{"formula": "MnIr2Te6", "sg": "C2/m", "case": "Ir migration by the vacancy mechanism, path: the easiest", "xc": "ML-r2SCAN on a learned potential's paths", "migration barrier [eV]": 2.4}
{"formula": "hafnium monocarbide", "sg": "Fm-3m", "case": "C_i diffusion, path: the easiest", "xc": "ML-r2SCAN on a learned potential's paths", "migration barrier [eV]": 0.6}
{"formula": "AgCd2F6", "sg": "C2/m", "case": "Ag_i diffusion, path: the easiest", "xc": "ML-r2SCAN on a learned potential's paths", "migration barrier [eV]": 0.4}
{"formula": "Pr3Si2", "sg": "P4/mbm", "case": "Pr vacancy hopping, path: the easiest", "xc": "ML-r2SCAN on a learned potential's paths", "migration barrier [eV]": 1.0}
{"formula": "InYN2", "sg": "Pna21", "case": "N vacancy hopping, ion charge: -3, path: the easiest", "xc": "ML-HSE06 on a learned potential's paths", "migration barrier [eV]": 1.4}
{"formula": "cadmium pyrovanadate", "sg": "P-1", "case": "Cd vacancy hopping, ion charge: 2, path: the easiest", "xc": "ML-HSE06 on a learned potential's paths", "migration barrier [eV]": 1.0}
{"formula": "germanium", "sg": "I41/amd", "case": "Ge vacancy hopping, path: the easiest", "xc": "ML-r2SCAN on a learned potential's paths", "migration barrier [eV]": 0.2}
{"formula": "Mo2Rh3Au3O15", "sg": "Pbcm", "case": "Rh vacancy hopping, ion charge: 3, path: the easiest", "xc": "ML-r2SCAN on a learned potential's paths", "migration barrier [eV]": 2.7}
{"formula": "In3SbS4", "sg": "I-42d", "case": "Sb migration by the vacancy mechanism, charge: 3, path: the easiest", "xc": "ML-r2SCAN+rVV10 on a learned potential's paths", "migration barrier [eV]": 0.9}
{"formula": "Sr4HfTi3O12", "sg": "I4mm", "case": "O vacancy hopping, ion charge: -2, path: the easiest", "xc": "ML-r2SCAN on a learned potential's paths", "migration barrier [eV]": 0.6}
{"formula": "Mg16Nb31SbO96", "sg": "P1", "case": "Nb vacancy hopping, ion charge: 2, path: the easiest", "xc": "ML-r2SCAN on a learned potential's paths", "migration barrier [eV]": 2.6}
{"formula": "Sr2AlSbO6", "sg": "Fm-3m", "case": "Sr migration by the interstitial mechanism, charge: 2, path: the easiest", "xc": "ML-r2SCAN on a learned potential's paths", "migration barrier [eV]": 1.3}
{"formula": "BaIrS3", "sg": "Cmcm", "case": "Ba migration by the interstitial mechanism, path: the easiest", "xc": "ML-r2SCAN on a learned potential's paths", "migration barrier [eV]": 1.0}
{"formula": "C10H13Cl2N3O4", "sg": "P-1", "case": "Cl vacancy hopping, ion charge: 2, path: the easiest", "xc": "ML-r2SCAN on a learned potential's paths", "migration barrier [eV]": 0.9}
{"formula": "Mg4HfIn5", "sg": "P4/mmm", "case": "In migration by the vacancy mechanism, path: the easiest", "xc": "ML-r2SCAN on a learned potential's paths", "migration barrier [eV]": 0.6}
{"formula": "Ba5Ge2N6", "sg": "C2/c", "case": "N migration by the interstitial mechanism, charge: 2, path: the easiest", "xc": "ML-HSE06 on a learned potential's paths", "migration barrier [eV]": 1.1}
{"formula": "Ba2GaBi5", "sg": "I4mm", "case": "Bi vacancy hopping, ion charge: -3, path: the easiest", "xc": "ML-r2SCAN+rVV10 on a learned potential's paths", "migration barrier [eV]": 0.3}
{"formula": "magnesium metasilicate", "sg": "P-1", "case": "Si vacancy hopping, ion charge: 2, path: the easiest", "xc": "ML-HSE06 on a learned potential's paths", "migration barrier [eV]": 1.8}
{"formula": "Ra5SrO6", "sg": "C2/m", "case": "Ra migration by the vacancy mechanism, charge: 2, path: the easiest", "xc": "ML-HSE06 on a learned potential's paths", "migration barrier [eV]": 1.2}
{"formula": "ZrRhP", "sg": "Pnma", "case": "Zr migration by the vacancy mechanism, path: the easiest", "xc": "ML-r2SCAN on a learned potential's paths", "migration barrier [eV]": 3.2}
{"formula": "Sr3CuGe3", "sg": "C2/m", "case": "Cu vacancy hopping, path: the easiest", "xc": "ML-r2SCAN on a learned potential's paths", "migration barrier [eV]": 1.3}
{"formula": "ScSb3S6", "sg": "R-3m", "case": "Sc_i diffusion, ion charge: 3, path: the easiest", "xc": "ML-r2SCAN+rVV10 on a learned potential's paths", "migration barrier [eV]": 1.3}
{"formula": "Sr3GeO", "sg": "Pm-3m", "case": "Sr migration by the vacancy mechanism, charge: 2, path: the easiest", "xc": "ML-r2SCAN on a learned potential's paths", "migration barrier [eV]": 0.6}
{"formula": "Li2SnS3", "sg": "Cc", "case": "Li vacancy hopping, ion charge: 1, path: the easiest", "xc": "ML-HSE06 on a learned potential's paths", "migration barrier [eV]": 0.5}